Predictions of a model fitted to DFT (not simulated directly)

crystal; functional; remark; work of separation [J/m²]
M-LiTa₃O₈ (110) on top of rhombohedral ScCl₃ (0001); ML-r2SCAN+rVV10; this method failed a lab check; 0.2
P-31m Ta2N(0001) on Pnma Zr3N4(100); ML-r2SCAN+rVV10; this method failed a lab check; 3.9